Neural-network predictions:

Task: estimate the ML-r²SCAN result for CaSc2HfTe6 (P-31m).
Answer: r2SCAN electronic dielectric constant 9.4

Task: estimate the ML-r²SCAN result for LiGaO2 (R-3m).
Answer: electronic contribution to the dielectric constant 3.44

Task: estimate the ML-HSE result for ordered Cs0.5Na0.5Se (Pn-3).
Answer: electronic contribution to the dielectric constant 3.82

Task: estimate the ML-HSE06, on the structure from r²SCAN+U result for CaCoV4O12 (C2).
Answer: electronic contribution to the dielectric constant 3.81

Task: estimate the ML-r²SCAN and r²SCAN+rVV10 result for As2Te2S (R3m).
Answer: electronic contribution to the dielectric constant 29.2

Q: What does ML-r²SCAN give for Y4Hf3O12 (P-1)?
A: The electronic contribution to the dielectric constant is 4.06.

Task: estimate the ML-r²SCAN+U+rVV10 and HSE06 result for NH4Mn(HCO2)F2 (C2/c).
Answer: electronic contribution to the dielectric constant 2.34

Q: What does ML-r²SCANh give for LiTbO2 (Pnma)?
A: The electronic contribution to the dielectric constant is 3.45.

Task: estimate the ML-HSE result for CaMgS2 (R-3m).
Answer: electronic contribution to the dielectric constant 4.71

Q: What does ML-HSE give for Ho3UO6Cl3 (P6_3/m)?
A: The electronic contribution to the dielectric constant is 4.24.

Task: estimate the ML-r²SCAN result for Ba3Nb4Si3O19 (P-31m).
Answer: r2SCAN electronic dielectric constant 3.97

Task: estimate the ML-r²SCAN and r²SCAN+rVV10 result for PuH12C10Cl8 (P4/mmm).
Answer: electronic contribution to the dielectric constant 3.02

Q: What does ML-HSE give for La3GaO6 (Cmc2_1)?
A: The electronic contribution to the dielectric constant is 3.78.

Q: What does ML-r²SCAN give for Ba2NdFeS6 (C2/m)?
A: The electronic contribution to the dielectric constant is 10.2.

Task: estimate the ML-r²SCAN0 result for Ba2Sm2Si2P4O19 (P1).
Answer: electronic contribution to the dielectric constant 2.69

Task: estimate the ML-r²SCAN result for ordered Sr0.2Ba0.8O (C2/m).
Answer: r2SCAN electronic dielectric constant 3.87